Learned estimates of DFT results for real and hypothetical materials:

When Sr₄LiIn₂Ge₃ in C222₁, orthorhombic is calculated with ML-r2SCAN, the permittivity at 633 nm (ε2) is 17.5.

We ran ML-r2SCAN on Sc₆MgOs₅ in Immm, orthorhombic and found that its permittivity at 633 nm (ε2) is 15.8.